Re(0001) bonded to RhSi(001) (FeSi structure) by ML-r2SCAN+rVV10 (remark: this method failed a lab check) → interface separation energy 4.10 J m-2
Li4Sc3Zr7Ir8Cu3Sn6Sb4 (Cm) by ML-r2SCAN (remark: without LO-TO splitting) → top zone-centre optical mode 359 cm⁻¹
Ba6Tb2Al4O15 (P2/c) by ML-r2SCAN → static k value 18.8
amorphous Zn47Ge46Al7 oxide by ML-r2SCAN (remark: a learned potential made the glass) → low-frequency dielectric constant 10.3
In0.75Al0.25P/Cd0.9375Mg0.0625Se on Al0.0625Ga0.9375Sb(001) by ML-HSE06 + SOC (remark: this method failed a lab check) → VBO (In0.75Al0.25P − Cd0.9375Mg0.0625Se) 0.53 eV
Pd3AgGe (Pbcm) by ML-r2SCAN → predicted Eg 0.00 eV
film of K(100) on BPO4(100) by ML-r2SCAN+rVV10 with HSE06 band edges (remark: this method failed a lab check) → Ec − EF at the interface 1.83 eV
TiO2–HfO2–ZrO2 glass (40 mol% TiO2, 36 mol% HfO2, 24 mol% ZrO2) by ML-r2SCAN+rVV10 (remark: a learned potential made the glass) → tensile modulus 136 GPa
TlAlP2S6 (P2_1) by ML-r2SCAN+rVV10 → valence-band hole effective mass 1.56 m₀
ordered Ta0.5Nb0.5AgO3 (P3_121) by ML-r2SCAN → bulk modulus B0 159 GPa
LaSc3Al4As8 (P4_332), arsenic interstitial migration, path: the easiest by ML-r2SCAN on a learned potential's paths → migration barrier 0.62 eV
ordered Hg0.25Cd0.75Te (P-43m), In_Cd by ML-DD-RSH-CAM (remark: further charges may be stable) → (0/1+) level relative to the valence band maximum 1.42 eV
RhPd5P (P4/mmm), rhodium interstitial migration, path: the easiest by ML-r2SCAN on a learned potential's paths → migration barrier 0.85 eV
TaB (P-62m), boron vacancy migration, path: the easiest by ML-r2SCAN on a learned potential's paths → migration barrier 2.05 eV
RbIrSe2 (R-3m) by ML-r2SCAN → conduction-band effective mass 0.35 m₀
interface of KNbO3 with LaAl0.5Y0.5O3 (substrate: SrSnO3(001)) by an ML model of a dielectric-dependent hybrid + SOC (remark: this method failed a lab check) → CBO (LaAl0.5Y0.5O3 − KNbO3) 3.60 eV
Cu2ZnSnS4(100) with a Ca4As2O(001) overlayer by ML-r2SCAN+rVV10 with HSE06 band edges → VBO (Ca4As2O − Cu2ZnSnS4) 0.56 eV
RbMnCl2F (P4/mmm) by ML-r2SCAN+U → conduction-band effective mass 0.44 m₀
Hf2Se3 (Cc) by ML-PBEsol → bulk modulus B0 79 GPa
ZnBe3Te4 (P6_3mc), Li_Be by ML-DD-RSH-CAM (remark: further charges may be stable) → (1-/0) level relative to the valence band maximum 0.06 eV
HfZr4SnGeSb4Pd6 (P2_1) by ML-r2SCAN → high-frequency dielectric constant ε∞ (r2SCAN) 18.4
LiTl3Ge2P14 (P-1) by ML-r2SCAN+rVV10 → conduction-band effective mass 0.69 m₀
LuZr3Mg8 (P3m1) by ML-r2SCAN → shear elastic modulus 38.5 GPa
monolayer PtSe2 on Td-MoTe2 by ML-r2SCAN+rVV10 with HSE06 band edges (remark: this method failed a lab check) → Ec − EF at the interface 0.81 eV
monolayer MoSi2N4 in contact with MoSi2(110) by ML-r2SCAN+rVV10 → unrelaxed work of adhesion 0.38 J m-2
BaCa8Zn4Ir4Rh4 (P-43m) by ML-PBEsol → predicted Eg 0.00 eV
Ni2Er2O5 (R3m) by ML-r2SCAN → static k value 13.9
Ba4Sb2O9(010) surface (P2_1/c) by ML-r2SCAN → adsorption energy E_ads of F at the r2SCAN level -0.10 eV
amorphous Sn0.8Ta0.2O2.1 on a GaN substrate by ML-r2SCAN with hybrid band edges (remark: a learned potential made the glass; this method failed a lab check) → electron barrier height -0.58 eV
amorphous Zr45Ta23Na24Ag8 oxide by ML-r2SCAN (remark: a learned potential made the glass) → low-frequency dielectric constant 18.9
VSiNi2Sn3 (I4/mmm) by ML-r2SCAN → orientation-averaged linear expansion coefficient α(300 K) 13.7 ppm/°C
Cd2AlSbS2(010) surface (Imm2) by ML-r2SCAN → E_surf 0.38 J m-2